Learned estimates of DFT results for materials that may not exist (not calculations).

1. Na3Cu2GaO6 (space group C2/m), V_Ga⁰, under gallium-rich conditions: ML-DFT-r2SCAN formation energy E_f 8.49 eV
2. amorphous Al48Ge34B18 oxide: ML-DFT-r2SCAN (remark: a learned potential made the glass) static relative permittivity εr 7.35
3. V6Si5 (space group Ibam), (010) surface: an ML model of the study of adsorption in HSE06 (starting from r2SCAN's structures) DFT-HSE06 adsorption energy of atomic carbon 1.08 eV
4. Na24SbP7Se28S4 (space group P-1): ML-DFT-HSE06 high-frequency dielectric constant ε∞ 4.45
5. amorphous Ba0.6Si0.4O1.02N0.25 on GaN: ML-r2SCAN with hybrid band edges (remark: a learned potential made the glass; this method failed a lab check) electron injection barrier 1.48 eV
6. ScGa6 (space group P4/mmm), (101) surface: ML-DFT-r2SCAN surface energy 0.75 J/m^2
7. KSnF3 (space group Pnma), K_i: ML-r2SCAN with HSE06 band edges (remark: further charges may be stable) (0/-1) acceptor level above the valence band 3.60 eV
8. Na2SnSeS2(010) surface (space group Cmc2_1): ML-DFT-r2SCAN surface energy 0.26 J/m^2
9. monolayer MoS2 on Cu(100): ML-r2SCAN+rVV10 rigid work of separation 1.12 J/m^2
10. Cu6MnGa2 (space group P-62m): ML-DFT-r2SCAN E_f -0.05 eV per atom
11. BaAuGa (space group P2_13): ML-DFT-r2SCAN K0 50.7 GPa
12. P3_121 GeO2(10-11) with a C2/m CuAl(001) overlayer: ML-r2SCAN+rVV10 with HSE06 band edges (remark: this method failed a lab check) ΦBn 0.57 eV